Estimates for ideal, clean interfaces

1. P63/mmc Zr3Al3C5(0001) on F-43m BAs(111)B: ML-predicted r2SCAN+rVV10 (remark: this method failed a lab check: work of separation) work of separation 2.8 J/m²
2. Ta₂Ni (211) (I4/mcm) on MgBr₂ (0001) (P-3m1): ML-predicted r2SCAN+rVV10 (remark: this method failed a lab check: work of separation) work of separation 0.4 J/m²
3. Im-3m Nb(100) on Pm-3n V3Ge(100): ML-predicted r2SCAN+rVV10 work of separation 4.6 J/m²
4. Cmcm NiB(010) on F-43m TaRuSb(110): ML-predicted r2SCAN+rVV10 (remark: this method failed a lab check: work of separation) work of separation 2.8 J/m²